Properties predicted by machine learning for real and hypothetical materials

compound  symmetry  method  σ_abs/V for a small spherical nanoparticle in water at λ = 400–700 nm [μm²/μm³]
GeP2S3Y6  C2/m, monoclinic  ML-r2SCAN meta-GGA  14.3
ScZrRu6  Fm-3m  ML-r2SCAN meta-GGA  12.2
Nb4Pt4Rh  I4/mmm, tetragonal  ML-r2SCAN meta-GGA  9.6
Co4PdSn3  P4/mmm, tetragonal  ML-r2SCAN meta-GGA  16.5
AsLa2S  R-3m, rhombohedral  ML-r2SCAN+rVV10  9.2
Ba2MgRuO6  C2/m  ML-r2SCAN+U  8.90
Ba2Ag3CuAs4  P-4m2  ML-r2SCAN+rVV10  15.0
Ag35Th  P-6m2, hexagonal  ML-r2SCAN meta-GGA  33.2
Ga3Pt2Zn3  Cmcm, orthorhombic  ML-r2SCAN meta-GGA  17.1
Ga2NdSi2  I4/mmm, tetragonal  ML-r2SCAN meta-GGA  10.9
Bi3Ir2S8Te3Y7  P63/m, hexagonal  ML-r2SCAN+rVV10  9.8
FeGa3Nd  I4mm, tetragonal  ML-r2SCAN meta-GGA  13.3